AlxGa1−xN (x = 0.875)/MgxZn1−xO (x = 0.25) heterojunction, strained to ZnO (0001)
functional: ML-HSE06 + spin-orbit coupling
remark: this method failed a lab check
conduction band offset ΔE_c (positive if lower in Al0.875Ga0.125N): -1.08 eV